{"formula": "melt-quenched amorphous Nb20.1In9.3Al2.6O68.1", "xc": "ML-r2SCAN with HSE06's shift", "remark": "a learned potential made the glass; this method failed a lab check", "estimated Tauc gap [eV]": 4.18}
{"formula": "melt-quenched amorphous Ta17.5Ga15.5O67", "xc": "ML-r2SCAN with HSE06's shift", "remark": "a learned potential made the glass; this method failed a lab check", "estimated Tauc gap [eV]": 4.86}
{"formula": "amorphous Co77Mg23 oxynitride with 17% N", "xc": "ML-r2SCAN with HSE06's shift", "remark": "a learned potential made the glass; this method failed a lab check", "estimated Tauc gap [eV]": 3.45}
{"formula": "melt-quenched amorphous Te21.1La14.7O64.2", "xc": "ML-r2SCAN with HSE06's shift", "remark": "a learned potential made the glass; this method failed a lab check", "estimated Tauc gap [eV]": 3.79}
{"formula": "melt-quenched amorphous silicon-selenium-sulfur (37 at.% Si, 25 at.% Se and 38 at.% S)", "xc": "ML-r2SCAN with HSE06's shift", "remark": "a learned potential made the glass; this method failed a lab check", "estimated Tauc gap [eV]": 2.91}
{"formula": "amorphous La45Ta31Mg24 oxide", "xc": "ML-r2SCAN with HSE06's shift", "remark": "a learned potential made the glass; this method failed a lab check", "estimated Tauc gap [eV]": 5.16}
{"formula": "amorphous Zr74Ti26 oxide", "xc": "ML-r2SCAN with HSE06's shift", "remark": "a learned potential made the glass; this method failed a lab check", "estimated Tauc gap [eV]": 4.38}
{"formula": "amorphous La53Ba47 oxide", "xc": "ML-r2SCAN with HSE06's shift", "remark": "a learned potential made the glass; this method failed a lab check", "estimated Tauc gap [eV]": 4.20}
{"formula": "melt-quenched amorphous Al25.8La15.1O54.3N4.7", "xc": "ML-r2SCAN with HSE06's shift", "remark": "a learned potential made the glass; this method failed a lab check", "estimated Tauc gap [eV]": 4.92}
{"formula": "melt-quenched amorphous Al23.5Zr8.3Hf8O45.2N15.1", "xc": "ML-r2SCAN with HSE06's shift", "remark": "a learned potential made the glass; this method failed a lab check", "estimated Tauc gap [eV]": 4.05}
{"formula": "melt-quenched amorphous Al17.8Si14.5Ti4O63.7", "xc": "ML-r2SCAN with HSE06's shift", "remark": "a learned potential made the glass; this method failed a lab check", "estimated Tauc gap [eV]": 4.44}
{"formula": "melt-quenched amorphous indium-germanium-tellurium-selenium (16 at.% In, 4 at.% Ge, 63 at.% Te and 17 at.% Se)", "xc": "ML-r2SCAN with HSE06's shift", "remark": "a learned potential made the glass; this method failed a lab check", "estimated Tauc gap [eV]": 0.71}